Output of a DFT surrogate (not first-principles results)

We ran ML-DFT (r2SCAN) on the (10-10) surface of ZnCdS2 [P3m1] and found that its IP is 6.18 eV.